Estimated by a model fitted to DFT

| crystal | functional | remark | result |
|---|---|---|---|
| body-centered cubic Nb(110)/hexagonal NiSb(101̄1) | surrogate r2SCAN+rVV10 | - | work of separation per unit area 3.3 J m-2 |
| bcc Cs(100)/half-Heusler TmNiSb(110) | surrogate r2SCAN+rVV10 | this method failed a lab check: work of separation | work of separation per unit area 0.8 J m-2 |
| monoclinic Ta₆S(101̄)/rhombohedral LaAlO₃(101̄4) | surrogate r2SCAN+rVV10 | this method failed a lab check: work of separation | work of separation per unit area 2 J m-2 |
| hexagonal Ti(0001)/orthorhombic LaAsTe(101) | surrogate r2SCAN+rVV10 | this method failed a lab check: work of separation | work of separation per unit area 2.1 J m-2 |
| trigonal BiPO₄(0001)/hexagonal MoTe₂(0001) | surrogate r2SCAN+rVV10 | - | work of separation per unit area 0.3 J m-2 |
| polar orthorhombic ZrO₂(100)/vacancy-ordered double perovskite Cs₂ZrCl₆(100) | surrogate r2SCAN+rVV10 | - | work of separation per unit area 0.3 J m-2 |
| hexagonal CaP(101̄0)/mullite-type Bi₂Al₄O₉(010) | surrogate r2SCAN+rVV10 | - | work of separation per unit area 1.5 J m-2 |
| R-3m Y2C(10-14) on Pnma SrCO3(101) | surrogate r2SCAN+rVV10 | this method failed a lab check: work of separation | work of separation per unit area 0.9 J m-2 |
| Fm-3m HfO2(111) on Pnma BaCO3(001) | surrogate r2SCAN+rVV10 | - | work of separation per unit area 0.4 J m-2 |
| cubic ZrRu(100)/cubic Cu₃Au(100) | surrogate r2SCAN+rVV10 | - | work of separation per unit area 3.6 J m-2 |
| Pbcn Mo2C(010) on P42/mnm GeO2(110) | surrogate r2SCAN+rVV10 | this method failed a lab check: work of separation | work of separation per unit area 2.1 J m-2 |
| P6/mmm NbAu2(10-10) on F-43m NiMnSb(110) | surrogate r2SCAN+rVV10 | - | work of separation per unit area 3.2 J m-2 |
| monoclinic ScTaO₄(010)/cubic PbF₂(111) | surrogate r2SCAN+rVV10 | - | work of separation per unit area 0.9 J m-2 |
| anti-ThCr2Si2-type La₂BiO₂(101)/zircon-type ThSiO₄(100) | surrogate r2SCAN+rVV10 | this method failed a lab check: work of separation | work of separation per unit area 1.1 J m-2 |
| cubic V₃Ge(100)/α-Tl(0001) | surrogate r2SCAN+rVV10 | - | work of separation per unit area 1.8 J m-2 |
| R-3m SnSb2Te4(0001) on P63mc CdSe(0001)A | surrogate r2SCAN+rVV10 | - | work of separation per unit area 0.2 J m-2 |
| interface between Os(0001) and HfSiO₄(100) | surrogate r2SCAN+rVV10 | this method failed a lab check: a work of adhesion's change between two substrates | interface separation energy 1.1 J m-2 |
| P42/mnm MnF2(100) on F-43m AlP(110) | surrogate r2SCAN+rVV10 | - | work of separation per unit area 1.1 J m-2 |
| Pm-3m SrMg(110) on Fm-3m NdS(100) | surrogate r2SCAN+rVV10 | - | work of separation per unit area 0.8 J m-2 |
| CuAu-I-type MnPt(001)/B2 ThTe(111) | surrogate r2SCAN+rVV10 | - | work of separation per unit area 2.8 J m-2 |
| P4/nmm SnO(001) on R-3m RbLaO2(0001) | surrogate r2SCAN+rVV10 | - | work of separation per unit area 0.2 J m-2 |
| R-3m PdCoO2(01-12) on P63/mmc WS2(0001) | surrogate r2SCAN+rVV10 | this method failed a lab check: work of separation | work of separation per unit area 0.6 J m-2 |
| FeSi-type PdGa(100)/tetragonal HfH₂(112) | surrogate r2SCAN+rVV10 | - | work of separation per unit area 2.7 J m-2 |
| orthorhombic ScSi(111)/orthorhombic CaTiO₃(001) | surrogate r2SCAN+rVV10 | this method failed a lab check: work of separation | work of separation per unit area 1.6 J m-2 |